Machine-learning estimates, not calculations

| Crystal | Functional | W_sep [J/m²] |
|---|---|---|
| P4/mmm MnPt(001)/Im-3m Na(100) interface | ML-predicted r2SCAN+rVV10 | 1.74 |